ML-r²SCAN+rVV10 with HSE06 band edges gives O on Te's site in ZnTe (F-43m) (remark: further charges may be stable) a transition level ε(0/-) measured from the VBM of 1.8 eV.

ML-DD-RSH-CAM gives Mg_Fe in Mo₃VFeMgO₁₄ (P1, triclinic) (remark: further charges may be stable) a transition level ε(0/-) measured from the VBM of 2.4 eV.